Q: What does ML-r2SCAN+rVV10 give for the Ni(111)/fluorite-structured NiSi₂(110) interface?
A: The equilibrium interface separation deq is 1.82 Å.

Task: estimate the ML-r²SCAN result for Ir₂Y₅Sb in No. 140.
Answer: atomic volume 25.3 A^3/atom

Q: What does ML-r²SCAN give for Pd₂Zn₄Al₇Y in No. 160?
A: The ε2 at 1.25 eV excluding the intraband (Drude) term is 36.6.

Q: What does ML-r²SCAN give for Mn₂SH₂ in No. 164?
A: The in-plane (ab) hole effective mass is 1.25 m0.

Q: What does ML-r²SCAN give for ScNb₃P₆O₂₄ in No. 146 (at a temperature of 300 K)?
A: The frequency at which the normalised accumulated lattice thermal conductivity reaches 50% is 72.7 cm^-1.

Task: estimate the ML-r²SCAN result for Be₃La₂CaGe₉O₂₅ in No. 122.
Answer: ⟨ħω_LO⟩ 60.3 meV

Q: What does ML-r²SCAN give for Co₆Y₁₂Se in No. 204?
A: The inverse volume compressibility is 53 GPa.

Task: estimate the ML-r2SCAN+U result for Ca₂NiO₆H₆ in No. 14.
Answer: transverse speed of sound 3.50 km/s

Q: What does ML-r2SCAN+rVV10 give for melt-quenched amorphous Te-Sb-As (4 at.% Sb and 4 at.% As, balance Te) (remark: a learned potential made the glass)?
A: The mean bond distance is 2.848 Å.

Task: estimate the ML-r²SCAN result for Ta3Ga4Fe8W in F-43m.
Answer: inverse volume compressibility 181 GPa

Q: What does ML-r²SCAN give for Sr2InN in R3m?
A: The atomisation energy per atom is 3.31 eV per atom.

Task: estimate the ML-r²SCAN result for IrZr₂Ca in No. 25.
Answer: ΔHf (incl. SOC) -0.41 eV per atom

Q: What does ML-r²SCAN give for Pd₇C in No. 215 (at a temperature of 300 K)?
A: The median phonon lifetime (heat-carrying modes) is 3.07 ps.

Task: estimate the ML-GGA-PBEsol result for Th₂Sr₄Cs₂Ge₅Se₇ in No. 1.
Answer: predicted lowest direct bandgap 0.63 eV

Q: What does ML-r2SCAN with HSE06 band edges give for C on the O site in CaSiB₂O₆ in No. 148 (in the growth environment that most promotes this defect) (remark: further charges may be stable)?
A: The formation energy at the VBM for charge state +1 is 1.70 eV.

Q: What does ML-r²SCAN give for NiCo₃ in No. 140?
A: The electron spin polarisation at εF is -62 %.